an ML model of a dielectric-dependent hybrid + SOC predicts that PbTiO3/KTa0.5Nb0.5O3 on Ba0.5Pb0.5TiO3(001) (remark: this method failed a lab check) has a conduction-band edge of the second layer above that of the first layer of -0.20 eV. ML-r2SCAN predicts that amorphous SiO2/HfO2 with an oxide layer of 75% Ge and 25% Ti (remark: a learned potential made the glass; this method failed a lab check; the HfO2 is largely crystalline) has a threshold voltage shift of -0.070 V.